Surrogate-model predictions

- CaTe(100)/AlSb(110) interface: ML-predicted r2SCAN+rVV10 work of separation W_sep 0.26 J m⁻²
- Nb2Se(001)/CaWO4(101) interface: ML-predicted r2SCAN+rVV10 (remark: this method failed a lab check: work of separation) work of separation W_sep 0.64 J m⁻²
- PrHg(110)/K(110) interface: ML-predicted r2SCAN+rVV10 work of separation W_sep 0.68 J m⁻²
- Fm-3m Ag(100) on Pbcn MgNb2O6(100): ML-predicted r2SCAN+rVV10 (remark: this method failed a lab check: work of separation) work of separation W_sep 0.78 J m⁻²
- P63/mmc Ru(0001) on P42/mnm Bi2MgO6(101): ML-predicted r2SCAN+rVV10 (remark: this method failed a lab check: work of separation) work of separation W_sep 3.93 J m⁻²
- P-62m Pt2Ge(10-10) on P63/mmc Ti(10-10): ML-predicted r2SCAN+rVV10 work of separation W_sep 5 J m⁻²
- As2Se3(010)/BaSnO3(110) interface: ML-predicted r2SCAN+rVV10 work of separation W_sep 0.64 J m⁻²
- Pm-3m HfRu(100) on F-43m CdTe(110): ML-predicted r2SCAN+rVV10 (remark: this method failed a lab check: work of separation) work of separation W_sep 2.06 J m⁻²